Learned estimates of DFT results for possibly hypothetical materials:

Crystal, Functional, Interface dipole [eV]
Cmm2 V2MoO8(010) on I-42d AgInSe2(110), ML-r²SCAN+rVV10, 0.9
"Pnma PrScO3(101) on F-43m ZrCoBi(100), fit 2", ML-r²SCAN+rVV10, -1.3
Pm-3m Ti3InN(100) on C2/m BiSe2(100), ML-r²SCAN+rVV10, -1.4
cubic beryllium sulfide (110)/orthorhombic magnesium silicon nitride (010), ML-r²SCAN+rVV10, 1.1
cubic lead sulfide (100)/rhombohedral Ba2BiSbO6(10-14), ML-r²SCAN+rVV10, 0.2
I41md NbP(001) on F-43m GdSb(100), ML-r²SCAN+rVV10, 0.0
I41/amd TiO2(101) on P-6m2 InSe(0001), ML-r²SCAN+rVV10, 0.1
tetragonal tristrontium silicate (110)/monoclinic strontium dialuminate (100), ML-r²SCAN+rVV10, -0.6
trigonal bismuth phosphate (10-10)/orthorhombic Bi2GeO5(100), ML-r²SCAN+rVV10, 0.3
R-3m Ba3P2O8(0001) on Fm-3m K2Te(110), ML-r²SCAN+rVV10, -1.5
brownmillerite-type dicalcium aluminate (010)/monoclinic vanadium pentoxide (001), ML-r²SCAN+rVV10, -0.9
"cubic barium zirconate (110)/tetragonal digallium pentatelluride (100), lattice match 2", ML-r²SCAN+rVV10, -0.3